Crystal & Space group & System & Method & Remark & Result \\
\hline
Cu(111) on top of Y2SiO5(−111) (X2 oxyorthosilicate structure) & - & - & ML-r²SCAN+rVV10 with HSE06 band edges & - & electron Schottky barrier 3.05 eV \\
interface of GaAs with InxAl1−xP (x = 0.25) on a (001) GaP substrate & - & - & ML-HSE06 + spin-orbit coupling & this method failed a lab check & conduction-band edge of the second layer above that of the first layer -0.41 eV \\
orthorhombic Sr6Sc2CdNi3O15 & Cmcm & - & ML-r2SCAN & - & intrinsic resistivity at 300 K 63 μΩ·cm \\
monoclinic gold indium telluride (AuInTe2) & C2/c & - & ML-r²SCAN+rVV10 & - & conduction-band effective mass 0.31 m_0 \\
LaTi on a-HfO2 & - & - & ML-r2SCAN & a learned potential made the glass & unrelaxed work of separation 3.21 J m-2 \\
a-Se0.49Te0.41As0.1 & - & - & ML-r²SCAN with HSE06's shift & a learned potential made the glass; this method failed a lab check & estimated band gap energy by the Tauc method 0.80 eV \\
KTl3Cu3Cl2F8 & P-1 & - & ML-HSE06 & - & estimated E_g 3.19 eV \\
Mo2B/β-Ga2O3(010) contact & - & - & ML-r²SCAN with HSE06 band edges & this method failed a lab check & electron Schottky barrier 0.46 eV \\
rhombohedral KZn2(BO3)Cl2 & R32 & Se substituting for O (SeO) & ML-r²SCAN with HSE06 band edges & further charges may be stable & E(0/-) - E_VBM 5.28 eV \\
monoclinic ordered CsLaMgTe2.625S0.375 & P2 & Ba substituting for Cs (BaCs), under the most favorable growth conditions for the defect & ML-r²SCAN with HSE06 band edges & further charges may be stable & defect formation energy E^f for a mid-gap Fermi level -0.04 eV \\
amorphous In0.6Hf0.4O1.7 on monolayer MoS2 & - & - & ML-r²SCAN with hybrid band edges & a learned potential made the glass; this method failed a lab check & conduction band discontinuity (insulator relative to the semiconductor) 0.28 eV \\
Cd(0001) on BaWO4(101) (scheelite structure) & - & - & ML-r²SCAN+rVV10 with HSE06 band edges & - & electron Schottky barrier 2.48 eV \\
monoclinic yttrium platinum silicide (Y2PtSi) & P2_1/m & - & ML-PBEsol + spin-orbit coupling & - & intrinsic resistivity at 300 K 66 μΩ·cm \\
Im-3m V(110) on I-42d CuInTe2(110) & - & - & ML-r²SCAN+rVV10 with HSE06 band edges & this method failed a lab check & electron Schottky barrier 0.07 eV \\
trigonal rubidium calcium manganese fluoride (Rb3CaMn2F9) & P-3m1 & - & ML-r²SCAN+U & - & conduction-band effective mass 0.51 m_0 \\
Cl in hcp Co at 900 K & - & - & ML-r2SCAN & - & Gibbs free energy of grain boundary segregation -1.08 eV \\
bilayer of CoSe & - & - & ML-r²SCAN+rVV10 & this method failed a lab check & interlayer separation energy 0.380 J m-2 \\
YIn3 & Pm-3m & (111) surface & ML-r2SCAN & - & specific surface energy 0.69 J m-2 \\
black arsenic & - & dilute Mn solute & ML-r²SCAN+rVV10 & - & solution enthalpy referenced to the pure solute element 0.40 eV \\
amorphous Ta43Y41Zr16 oxide & - & - & ML-r²SCAN with HSE06's shift & a learned potential made the glass; this method failed a lab check & estimated band gap energy by the Tauc method 4.96 eV \\
a-Al0.5Si0.27Sc0.23O1.64 & - & - & ML-r2SCAN & a learned potential made the glass & formation energy per atom -3.19 eV per atom \\
a-Hf0.36La0.32Zr0.26Si0.06O1.84 & - & - & ML-r²SCAN+rVV10 & a learned potential made the glass & formation energy per atom -3.71 eV per atom \\
Nb2CS2/1L WS2 contact & - & - & ML-r²SCAN+rVV10 & - & unrelaxed work of separation W_sep 0.33 J m-2 \\
HfSi3S8 & C2/c & S and Si on each other's sites, charge: 0 & ML-r²SCAN+rVV10 & - & total energy change on exchanging the positions of two nearby atoms 5.14 eV \\
TlFe2Te3 & P21/c & - & ML-r²SCAN+rVV10 & without LO-TO splitting & highest optical phonon frequency at Γ 253 cm^-1 \\
hexagonal Rh-Al compound RhAl5 & P6/mmm & Rh and Al on each other's sites, charge: 0 & ML-r2SCAN & - & total energy change on exchanging the positions of two nearby atoms 1.56 eV \\
hexagonal TlInS2(0001)/tetragonal CdZnTe2(100) [zincblende (110)] & - & - & ML-r²SCAN+rVV10 & this method failed a lab check & work of interfacial separation 0.21 J m-2 \\
triclinic Ti-Ru compound TiRu2 & P-1 & - & ML-r2SCAN & - & bulk modulus B 246 GPa \\
a-S0.45Ge0.19Sb0.16Ga0.11Te0.09 & - & - & an ML model of a learned potential & - & density (d) 4.13 g/cm3 \\
tetragonal Ti-Rh-Mg compound Ti3Rh2Mg3(001) surface & P4/mmm & - & ML-RPBE & - & E_ads of CO (RPBE) -0.79 eV \\
interface of In0.75Al0.25As0.1875P0.8125 with InxAl1−xAs (x = 0.375) on a (001) InAs0.625P0.375 substrate & - & - & ML-HSE06 + spin-orbit coupling & this method failed a lab check & conduction-band edge of the second layer above that of the first layer 0.14 eV \\
orthopyroxene zinc metasilicate & - & interstitial H atom (H_i), under the most favorable growth conditions for the defect & ML-r²SCAN with HSE06 band edges & further charges may be stable & defect formation energy E^f for a mid-gap Fermi level 0.49 eV \\